Estimates from a network trained on simulations for materials that may not exist.

| Crystal | Symmetry | Method | E_bind of the hole polaron [meV] |
|---|---|---|---|
| AgInOS | P2_1/c | ML-DFT-r2SCAN | 64 |
| Rb2SiSe4 | C2/m | ML-r²SCAN+rVV10 and r²SCAN | 59 |
| NaNb13O33 | C2/m | ML-DFT-r2SCAN | 389 |
| Tl2Sn2S5 | C2/c | ML-r²SCAN+rVV10 and r²SCAN | 49 |
| In2Te2S | I4_1md | ML-r²SCAN+rVV10 and r²SCAN | 24.5 |
| NH4AlGeO4 | I-4 | ML-DFT-r2SCAN | 477 |
| red lead (Pb3O4) | - | ML-DFT-r2SCAN | 124 |
| SrMg2WN4 | I-42m | ML-DFT-r2SCAN | 150 |
| RhYS3 | Pnma | ML-DFT-r2SCAN | 18.5 |
| AgSeCN | Pnnm | ML-DFT-r2SCAN | 54 |
| AgZnAlSe3 | Cm | ML-DFT-r2SCAN | 34 |
| BiGd(BO3)2 | C2 | ML-DFT-r2SCAN | 274 |
| AgSCN | Pnnm | ML-DFT-r2SCAN | 71 |
| SrAg2V4O12 | P4/nbm | ML-DFT-r2SCAN | 190 |
| MgGeN2 | I-42d | ML-DFT-r2SCAN | 131 |
| Li8SiN4 | Fd-3m | ML-r²SCAN+rVV10 and r²SCAN | 228 |